Formula, Theory, Remark, Result
interface of InGaP (In fraction 0.5) with In0.3125Ga0.6875As0.6875P0.3125 (substrate: InAs0.75P0.25(001)), ML-HSE06 + spin-orbit coupling, this method failed a lab check, conduction band step from In0.5Ga0.5P to In0.3125Ga0.6875As0.6875P0.3125 -0.27 eV
interface of In0.8125Ga0.1875As0.8125Sb0.1875 with In0.4375Al0.375Ga0.1875As0.75Sb0.25 (substrate: InP(110)), ML-HSE06 + spin-orbit coupling, this method failed a lab check, conduction band step from In0.8125Ga0.1875As0.8125Sb0.1875 to In0.4375Al0.375Ga0.1875As0.75Sb0.25 0.51 eV
interface of GaAs with Zn0.75Cd0.25S0.8125Te0.1875 (substrate: In0.375Al0.625As(001)), ML-HSE06 + spin-orbit coupling, this method failed a lab check, conduction band step from GaAs to Zn0.75Cd0.25S0.8125Te0.1875 0.18 eV
interface of Zn0.0625Cd0.5625Mg0.375Te with ZnCdTe (Zn fraction 0.5) (substrate: CdTe(001)), ML-HSE06 + spin-orbit coupling, this method failed a lab check, conduction band step from Zn0.0625Cd0.5625Mg0.375Te to Zn0.5Cd0.5Te -0.17 eV
In0.125Al0.25Ga0.625P0.125Sb0.875/AlAs on AlSb(001), ML-HSE06 + spin-orbit coupling, this method failed a lab check, conduction band step from In0.125Al0.25Ga0.625P0.125Sb0.875 to AlAs -0.25 eV
interface of InGaAs (In fraction 0.5625) with In0.5625Al0.4375As0.9375P0.0625 (substrate: ZnTe(110)), ML-HSE06 + spin-orbit coupling, this method failed a lab check, conduction band step from In0.5625Ga0.4375As to In0.5625Al0.4375As0.9375P0.0625 0.47 eV
interface of Si0.5Ge0.4375Sn0.0625 with MgSSe (Se fraction 0.5) (substrate: Ge(001)), ML-HSE06 + spin-orbit coupling, this method failed a lab check, conduction band step from Si0.5Ge0.4375Sn0.0625 to MgS0.5Se0.5 0.47 eV
interface of Sn with AlGaAs (Al fraction 0.75) (substrate: Si0.75Ge0.25(001)), ML-HSE06 + spin-orbit coupling, this method failed a lab check, conduction band step from Sn to Al0.75Ga0.25As 0.08 eV
InP0.875Sb0.125/CdS on InP(001), ML-HSE06 + spin-orbit coupling, this method failed a lab check, conduction band step from InP0.875Sb0.125 to CdS -0.12 eV
interface of HgMgSe (Hg fraction 0.5) with Zn0.875Cd0.125S0.5Te0.5 (substrate: InAs(001)), ML-HSE06 + spin-orbit coupling, this method failed a lab check, conduction band step from Hg0.5Mg0.5Se to Zn0.875Cd0.125S0.5Te0.5 0.90 eV
interface of In0.4375Al0.3125Ga0.25P with Si (substrate: GaAs(110)), ML-HSE06 + spin-orbit coupling, this method failed a lab check, conduction band step from In0.4375Al0.3125Ga0.25P to Si -0.58 eV
interface of CdSSe (Se fraction 0.3125) with AlGaAs (Al fraction 0.1875) (substrate: InP(001)), ML-HSE06 + spin-orbit coupling, this method failed a lab check, conduction band step from CdS0.6875Se0.3125 to Al0.1875Ga0.8125As 0.41 eV
interface of ZnTe with InAlSb (In fraction 0.1875) (substrate: CdTe(001)), ML-HSE06 + spin-orbit coupling, this method failed a lab check, conduction band step from ZnTe to In0.1875Al0.8125Sb 0.07 eV
interface of MgSSe (Se fraction 0.625) with InP (substrate: InP(001)), ML-HSE06 + spin-orbit coupling, this method failed a lab check, conduction band step from MgS0.375Se0.625 to InP -0.83 eV
interface of In0.5Ga0.5As0.875P0.125 with In0.75Ga0.25P0.75Sb0.25 (substrate: InP(001)), ML-HSE06 + spin-orbit coupling, this method failed a lab check, conduction band step from In0.5Ga0.5As0.875P0.125 to In0.75Ga0.25P0.75Sb0.25 0.23 eV
interface of InGaAs (In fraction 0.25) with AlGaP (Al fraction 0.125) (substrate: GaP(110)), ML-HSE06 + spin-orbit coupling, this method failed a lab check, conduction band step from In0.25Ga0.75As to Al0.125Ga0.875P 0.50 eV
Cd0.875Mg0.125Se/AlSb on In0.875Al0.125As(001), ML-HSE06 + spin-orbit coupling, this method failed a lab check, conduction band step from Cd0.875Mg0.125Se to AlSb 1.13 eV
interface of In0.3125Al0.6875P0.125Sb0.875 with InAs (substrate: InP(001)), ML-HSE06 + spin-orbit coupling, this method failed a lab check, conduction band step from In0.3125Al0.6875P0.125Sb0.875 to InAs -1.06 eV
Si0.84375Ge0.15625/Si0.875Ge0.125 on Si0.6875Ge0.3125(001), ML-HSE06 + spin-orbit coupling, this method failed a lab check, conduction band step from Si0.84375Ge0.15625 to Si0.875Ge0.125 -0.03 eV
interface of In0.125Al0.0625Ga0.8125Sb with In0.5625Ga0.4375P0.375Sb0.625 (substrate: GaSb(001)), ML-HSE06 + spin-orbit coupling, this method failed a lab check, conduction band step from In0.125Al0.0625Ga0.8125Sb to In0.5625Ga0.4375P0.375Sb0.625 -0.31 eV
interface of HgCdTe (Hg fraction 0.125) with HgMgTe (Hg fraction 0.3125) (substrate: CdTe(110)), ML-HSE06 + spin-orbit coupling, this method failed a lab check, conduction band step from Hg0.125Cd0.875Te to Hg0.3125Mg0.6875Te 0.26 eV
interface of MgSe with ZnCdS (Zn fraction 0.3125) (substrate: GaAs(001)), ML-HSE06 + spin-orbit coupling, this method failed a lab check, conduction band step from MgSe to Zn0.3125Cd0.6875S -1.00 eV
In0.6875Al0.3125As/Al0.8125Ga0.1875As0.375P0.625 on In0.75Ga0.25As(001), ML-HSE06 + spin-orbit coupling, this method failed a lab check, conduction band step from In0.6875Al0.3125As to Al0.8125Ga0.1875As0.375P0.625 0.18 eV
Hg0.625Mg0.375Te/CdS on CdTe(001), ML-HSE06 + spin-orbit coupling, this method failed a lab check, conduction band step from Hg0.625Mg0.375Te to CdS -0.19 eV
interface of AlGaN (Al fraction 0.5) with InAlN (In fraction 0.125) (substrate: AlN(0001)), ML-HSE06 + spin-orbit coupling, this method failed a lab check, conduction band step from Al0.5Ga0.5N to In0.125Al0.875N -0.06 eV
interface of GaAsSb (Sb fraction 0.625) with InAlP (In fraction 0.1875) (substrate: Al0.9375Ga0.0625P(001)), ML-HSE06 + spin-orbit coupling, this method failed a lab check, conduction band step from GaAs0.375Sb0.625 to In0.1875Al0.8125P -0.18 eV
interface of AlAsP (P fraction 0.6875) with GaAs (substrate: GaAs(001)), ML-HSE06 + spin-orbit coupling, this method failed a lab check, conduction band step from AlAs0.3125P0.6875 to GaAs 0.23 eV
interface of SiGe (Ge fraction 0.9375) with SiGe (Ge fraction 0.46875) (substrate: AlAs0.25P0.75(110)), ML-HSE06 + spin-orbit coupling, this method failed a lab check, conduction band step from Si0.0625Ge0.9375 to Si0.53125Ge0.46875 -0.10 eV
In0.9375Al0.0625As0.5P0.5/In0.5Ga0.5As on GaAs(001), ML-HSE06 + spin-orbit coupling, this method failed a lab check, conduction band step from In0.9375Al0.0625As0.5P0.5 to In0.5Ga0.5As -0.06 eV
In0.4375Al0.5625As/InAs0.0625P0.9375 on InSb0.8125P0.1875(110), ML-HSE06 + spin-orbit coupling, this method failed a lab check, conduction band step from In0.4375Al0.5625As to InAs0.0625P0.9375 -0.18 eV
interface of AlGaSb (Al fraction 0.625) with InAsSb (Sb fraction 0.25) (substrate: Al0.9375Ga0.0625Sb(001)), ML-HSE06 + spin-orbit coupling, this method failed a lab check, conduction band step from Al0.625Ga0.375Sb to InAs0.75Sb0.25 -1.33 eV
interface of SiGe (Ge fraction 0.59375) with AlGaAs (Al fraction 0.125) (substrate: Si0.28125Ge0.71875(001)), ML-HSE06 + spin-orbit coupling, this method failed a lab check, conduction band step from Si0.40625Ge0.59375 to Al0.125Ga0.875As 0.18 eV